Pb(001) on a lithium niobate-structured LiTaO3(11−20) substrate by ML-r²SCAN+rVV10 with HSE06 band edges → n-type Schottky barrier 0.95 eV
Pb(001) on a SiO2(0001) (quartz type) substrate by ML-r²SCAN+rVV10 with HSE06 band edges → n-type Schottky barrier 1.84 eV
Pb(001) on a SnO2-ended cubic perovskite-structured BaSnO3(001) substrate by ML-r²SCAN+rVV10 with HSE06 band edges → n-type Schottky barrier -0.16 eV
Cr(110) on LaScO3(001) (orthorhombic perovskite structure) by ML-r²SCAN+rVV10 with HSE06 band edges → n-type Schottky barrier 1.44 eV
CuAu(101) on a Ga2O3(010) (β-gallia type) substrate by ML-r²SCAN+rVV10 with HSE06 band edges → n-type Schottky barrier 1.52 eV
Rh(111) on a lithiophosphate-structured Li3PO4(010) substrate by ML-r²SCAN+rVV10 with HSE06 band edges → n-type Schottky barrier 4.51 eV
Al(111) on a Mg-ended cubic perovskite-structured KMgF3(001) substrate by ML-r²SCAN+rVV10 with HSE06 band edges → n-type Schottky barrier 3.66 eV
CuPd(110) on a zircon-structured ZrSiO4(101) substrate by ML-r²SCAN+rVV10 with HSE06 band edges → n-type Schottky barrier 3.42 eV
RuAl(110) on an ilmenite-structured MgTiO3(10−14) substrate by ML-r²SCAN+rVV10 with HSE06 band edges → n-type Schottky barrier 1.17 eV
Pt(001) on a BaO-ended cubic perovskite-structured BaTiO3(001) substrate by ML-r²SCAN+rVV10 with HSE06 band edges → n-type Schottky barrier 1.92 eV
CuPd(110) on LaInO3(100) (orthorhombic perovskite structure) by ML-r²SCAN+rVV10 with HSE06 band edges → n-type Schottky barrier 1.91 eV
Pt3Sn(111) on AlF3(10−10) (rhombohedral trifluoride structure) by ML-r²SCAN+rVV10 with HSE06 band edges → n-type Schottky barrier 2.71 eV
Ag(111) on an orthorhombic perovskite-structured NaTaO3(001) substrate by ML-r²SCAN+rVV10 with HSE06 band edges → n-type Schottky barrier 0.27 eV
Cu3Au(111) on a scheelite-structured PbWO4(101) substrate by ML-r²SCAN+rVV10 with HSE06 band edges → n-type Schottky barrier 2.07 eV
Fe(110) on an orthorhombic perovskite-structured YAlO3(100) substrate by ML-r²SCAN+rVV10 with HSE06 band edges → n-type Schottky barrier 3.04 eV
Cr(110) on a β-YF3-structured YF3(001) substrate by ML-r²SCAN+rVV10 with HSE06 band edges → n-type Schottky barrier 3.56 eV
Ru(0001) on a lithium metasilicate-structured Li2SiO3(100) substrate by ML-r²SCAN+rVV10 with HSE06 band edges → n-type Schottky barrier 3.27 eV
Co(0001) on BaO-ended BaSnO3(001) (cubic perovskite structure) by ML-r²SCAN+rVV10 with HSE06 band edges → n-type Schottky barrier -0.41 eV
La(111) on a wurtzite-structured AlN(10−10) substrate by ML-r²SCAN+rVV10 with HSE06 band edges → n-type Schottky barrier 2.48 eV
Au(111) on a Mg-ended cubic perovskite-structured KMgF3(001) substrate by ML-r²SCAN+rVV10 with HSE06 band edges → n-type Schottky barrier 5.48 eV
Ca(001) on YF3(111) (β-YF3 structure) by ML-r²SCAN+rVV10 with HSE06 band edges → n-type Schottky barrier 2.26 eV
Ru(0001) on a Ti-ended orthorhombic perovskite-structured CaTiO3(010) substrate by ML-r²SCAN+rVV10 with HSE06 band edges → n-type Schottky barrier 0.59 eV
CuAu(101) on a wurtzite-structured AlN(10−10) substrate by ML-r²SCAN+rVV10 with HSE06 band edges → n-type Schottky barrier 3.32 eV
V(110) on an antifluorite-structured Na2O(111) substrate by ML-r²SCAN+rVV10 with HSE06 band edges → n-type Schottky barrier 2.32 eV